ML estimates (not simulated directly).

Calculations on MgZrRh4Zn2 (P4/mmm, tetragonal) with ML-DFT-r2SCAN yield an interband ε2 (1.25 eV) of 23.

With ML-DFT-r2SCAN, we obtain for Y2Co3 (Immm, orthorhombic) an interband ε2 (1.25 eV) of 29.

With ML-DFT-r2SCAN, we obtain for Sc4Pd3Al (P-3m1, trigonal) an interband ε2 (1.25 eV) of 17.

With ML-DFT-r2SCAN, we obtain for Pt8RhGe2 (C2/m, monoclinic) an interband ε2 (1.25 eV) of 45.

Calculations on Y8GeSb3Te4 (P-4m2, tetragonal) with ML-r²SCAN+rVV10 yield an interband ε2 (1.25 eV) of 2.2.

With ML-DFT-r2SCAN, we obtain for TiV2B2 (P4/mbm, tetragonal) an interband ε2 (1.25 eV) of 26.

With ML-DFT-r2SCAN, we obtain for Au2Si3Bi (P6_3/mmc, hexagonal) an interband ε2 (1.25 eV) of 30.

With ML-DFT-r2SCAN, we obtain for Ni2PdBi (Cmcm, orthorhombic) an interband ε2 (1.25 eV) of 33.

With ML-DFT-r2SCAN, we obtain for CaY10In4Ga6NiRh (I-4m2, tetragonal) an interband ε2 (1.25 eV) of 31.

Calculations on Ba3Zn2Ag2Pt4 (P-3m1) with ML-DFT-r2SCAN yield an interband ε2 (1.25 eV) of 16.

With ML-DFT-r2SCAN, we obtain for YIr3P2 (P6/mmm, hexagonal) an interband ε2 (1.25 eV) of 19.

With ML-DFT-r2SCAN, we obtain for Mg3Pd4Ga2 (C2/m, monoclinic) an interband ε2 (1.25 eV) of 17.